Task: estimate the ML-GW (G0W0@r2SCAN) result for MnNdFrPo2Te (space group Cmcm) (remark: 4f levels left out).
Answer: estimated band-gap energy 2.15 eV

Q: What does ML-hybrid DFT (HSE06) give for SrCr2P4O14 (space group R-3)?
A: The estimated band-gap energy is 5.21 eV.